Estimates for ideal, clean interfaces

Crystal; Method; Remark; Work of separation W_sep [J/m^2]
MnPt (001) deposited on Pd (110); estimated r2SCAN+rVV10; -; 4.3
cubic GeTe (110) deposited on Sc2Te3 (001); estimated r2SCAN+rVV10; -; 0.8
AlB2 (0001) deposited on HfB2 (0001); estimated r2SCAN+rVV10; -; 6.9
YAg (110) deposited on Lu2O3 (110); estimated r2SCAN+rVV10; this method failed a lab check: work of separation; 2.3
Hf5Al3N (10-10) deposited on Sc5Ge3 (10-10); estimated r2SCAN+rVV10; -; 3.8
CdP2 (100) deposited on CdZnTe2 (100) [zincblende (110)]; estimated r2SCAN+rVV10; -; 0.5
BaSe3 (101) deposited on BiF3 (100); estimated r2SCAN+rVV10; -; 0.7
I41/amd Sn(101) on Cmcm HfSi2(001); estimated r2SCAN+rVV10; -; 1.5
ZrSi (010) deposited on Ti (10-11); estimated r2SCAN+rVV10; -; 4.2
Pnma IrSi(011) on Pbam Y4C5(110); estimated r2SCAN+rVV10; -; 2.4
Ti2AlN (0001) deposited on BaCu2S2 (101); estimated r2SCAN+rVV10; this method failed a lab check: work of separation; 3
FeAl6 (111) deposited on PtCoO2 (0001); estimated r2SCAN+rVV10; -; 6.1
Na (110) bonded to MoB2 (01−12); estimated r2SCAN+rVV10; this method has passed no lab check, and failed one on pairs that react; 1.6
V(110) on TiO2(101) (rutile structure); estimated r2SCAN+rVV10; this method failed a lab check: a work of adhesion's change between two substrates; 3.2
Pm-3m LaSn3(110) on Fd-3m PrPt2(111); estimated r2SCAN+rVV10; -; 2.7
HoHg (111) deposited on CdF2 (111); estimated r2SCAN+rVV10; this method failed a lab check: work of separation; 2.8
Pm-3m TbMg(100) on P42/mnm Ti2N(210); estimated r2SCAN+rVV10; -; 2.8
YB6 (111) deposited on Na (111); estimated r2SCAN+rVV10; -; 0.9
YIr2 (110) deposited on V (110); estimated r2SCAN+rVV10; -; 5.3
NbGe2 (10-10) deposited on TaAs (001); estimated r2SCAN+rVV10; -; 4
Nd2O3 (01-11) deposited on GeSe (100); estimated r2SCAN+rVV10; -; 0.6
cubic HfO2 (111) deposited on Li3P (0001); estimated r2SCAN+rVV10; -; 0.8
P-3m1 Ag2BaS2(0001) on Pnma SrCO3(101); estimated r2SCAN+rVV10; -; 0.5
P63/m Ti3Se4(10-10) on P-3m1 ZrTe2(0001); estimated r2SCAN+rVV10; -; 0.9
P63/mmc Ti2AlC(0001) on P63/m Si3N4(10-10); estimated r2SCAN+rVV10; this method failed a lab check: work of separation; 4.2
ScPt (110) deposited on Cu3TaTe4 (110); estimated r2SCAN+rVV10; this method failed a lab check: work of separation; 1.2
TiTe2 (0001) deposited on PtSb (10-10); estimated r2SCAN+rVV10; -; 0.4
Cmcm TaB(111) on Fm-3m LiF(100); estimated r2SCAN+rVV10; this method failed a lab check: work of separation; 0.7
I4/mmm TiGa3(001) on P6422 TaSi2(10-10); estimated r2SCAN+rVV10; -; 3.2
cubic PbTiO3 (100) deposited on La2O2Te (102); estimated r2SCAN+rVV10; -; 1.6
K (110) bonded to TiSi (110); estimated r2SCAN+rVV10; this method has passed no lab check, and failed one on pairs that react; 0.9
Nb2AlC (0001) deposited on hexagonal GaN (10-10); estimated r2SCAN+rVV10; this method failed a lab check: work of separation; 3.8